formula & space group & method & plasma frequency [eV] \\
\hline
Y14ZrAl & Amm2, orthorhombic & ML-r2SCAN meta-GGA & 1.43 \\
K4Ca3In2As3 & C2/m, monoclinic & ML-r2SCAN+rVV10 & 1.40 \\
ZnCe3As4 & Pm-3m, cubic & ML-r2SCAN+rVV10 & 1.86 \\
Ba2Ni3Ca5 & Ibam, orthorhombic & ML-r2SCAN meta-GGA & 1.83 \\
La3Al4Sn2 & C2/m, monoclinic & ML-r2SCAN meta-GGA & 3.03 \\
Ba3LaBi2O9 & P-3m1, trigonal & ML-r2SCAN meta-GGA & 2.01 \\
BaIn2SnPd2 & Pmc21, orthorhombic & ML-r2SCAN+rVV10 & 3.69 \\
Al2WFe & P4/mmm, tetragonal & ML-r2SCAN meta-GGA & 3.90 \\
TaMn4Cu27 & Cm & ML-r2SCAN meta-GGA & 3.34 \\
Mg2V2As & P4/mbm, tetragonal & ML-r2SCAN meta-GGA & 1.96 \\
Ca2Ti6Al33Co3Ni3 & Cc, monoclinic & ML-r2SCAN meta-GGA & 1.92 \\
Ca8Mg2Rh & C2/m, monoclinic & ML-r2SCAN meta-GGA & 2.91 \\
Zn2Pt3CuSi4 & P-4m2, tetragonal & ML-r2SCAN meta-GGA & 5.33 \\
Sc3Cr3Ga15P3Ru18Au & C2/m & ML-r2SCAN meta-GGA & 2.12 \\
Ba2Au6ZnZr & Fm-3m & ML-r2SCAN meta-GGA & 3.96 \\
Sr2NiAuGa4 & Amm2 & ML-r2SCAN meta-GGA & 4.34 \\
La8Al5Ni5Ag4 & Cm & ML-r2SCAN meta-GGA & 2.07 \\
YZnPd2Ga4 & R-3m, rhombohedral & ML-r2SCAN meta-GGA & 5.42 \\
Ba2Sr3Y4 & P2/m, monoclinic & ML-r2SCAN meta-GGA & 1.23 \\
MgHf2MnIr2Al2 & C2/m, monoclinic & ML-r2SCAN meta-GGA & 1.97 \\
Fe3CoNi2 & P4/mmm, tetragonal & ML-r2SCAN meta-GGA & 6.67 \\
Y4Zr2Sn3N3 & C2/c, monoclinic & ML-r2SCAN meta-GGA & 3.24 \\
Au7P3 & P63mc, hexagonal & ML-r2SCAN meta-GGA & 2.26 \\
Ta2TiRu5 & Pbam & ML-r2SCAN meta-GGA & 3.59 \\
Y9Zn4Ag8Au12 & C2, monoclinic & ML-r2SCAN meta-GGA & 3.16 \\
HfCo6Zn5 & Cmmm & ML-r2SCAN meta-GGA & 2.79 \\
Hf3Ir2Ru & P4/mmm & ML-r2SCAN meta-GGA & 5.25 \\
Pr3Co13B2 & P6/mmm, hexagonal & ML-r2SCAN meta-GGA & 2.69 \\
Sc4Ni2PtCu & R-3m, rhombohedral & ML-r2SCAN meta-GGA & 5.05 \\
Sr3AlSn2F9 & P-3m1 & ML-r2SCAN meta-GGA & 2.23 \\
GePtCuAl & F-43m, cubic & ML-r2SCAN meta-GGA & 6.33 \\
ZnSr3 & R-3m, rhombohedral & ML-r2SCAN meta-GGA & 2.48 \\